Estimates, from a fitted model

# ML-estimated volume per atom [Å³]; ML-estimated melting temperature [kelvin]; ML-estimated shear modulus [GPa]; ML-estimated coefficient of linear thermal expansion [10⁻⁶/K]
SmGeF$_7$, 14.09 884 25.5 14.8
BaMgGe$_2$O$_6$, 13.81 1602 44.8 9.4
Zr$_4$BI$_6$, 29.8 1343 18.0 19.9
NaV$_2$H$_6$C$_2$P$_2$O$_{10}$, 10.36 832 23.8 16.2
NiBa$_2$B$_2$O$_6$, 12.83 1707 39.5 13.6
SrAg$_3$B$_5$O$_{10}$, 12.06 1167 27.7 11.9
Hg$_2$BaBr$_2$O$_2$, 24.1 887 13.6 21.3
K4Ce2Si5O15, 15.18 1562 35.4 11.7